Surrogate-model predictions

formula	functional	remark	ideal work of separation [J m-2]
NaMgF₃(010) grown on PbBrF(001)	ML-predicted r²SCAN+rVV10	-	0.23
P63/mmc Ti2InN(0001) on Pnma Pt2Ge3(100)	ML-predicted r²SCAN+rVV10	-	4.34
Mo₂N(100) grown on ThIr₅(101̄0)	ML-predicted r²SCAN+rVV10	-	4.08
Ti₅Si₄(001) grown on MgTa₂O₆(100)	ML-predicted r²SCAN+rVV10	this method failed a lab check: work of separation	1.94
PdSi(011) grown on ZrS(001)	ML-predicted r²SCAN+rVV10	-	1.02
LaZn₅(101̄0) grown on ZnGeP₂(101)	ML-predicted r²SCAN+rVV10	this method failed a lab check: work of separation	2.15
Na₂PtO₂(010) grown on MgF₂(110)	ML-predicted r²SCAN+rVV10	-	0.67
Y₅Si₃(0001) grown on PdCoO₂(0001)	ML-predicted r²SCAN+rVV10	-	4.96
Cu(100) grown on HfIr₃(111)	ML-predicted r²SCAN+rVV10	-	3.95
NiSi₂(111) grown on Li₂ZrF₆(101̄1)	ML-predicted r²SCAN+rVV10	this method failed a lab check: work of separation	0.26
Pt₂Si(112) grown on NdRhO₃(100)	ML-predicted r²SCAN+rVV10	this method failed a lab check: work of separation	2.16
P63/mmc Ti3AlC2(0001) on P4/mmm MnIr(110)	ML-predicted r²SCAN+rVV10	-	4.98